# Machine-learning estimates for known or invented materials (not simulated directly)

ML-r²SCAN+rVV10 run on monolayer InSe/Ru(10-10) interface finished: unrelaxed work of separation = 3.72 J/m²
ML-r²SCAN+rVV10 run on monolayer Bi2Te3 on PdTe2 finished: unrelaxed work of separation = 0.30 J/m²
ML-r²SCAN+rVV10 run on monolayer ZrSe2 on Ta(110) finished: unrelaxed work of separation = 2.31 J/m²
ML-r²SCAN+rVV10 run on monolayer PdSe2/Cu(110) interface finished: unrelaxed work of separation = 1.90 J/m²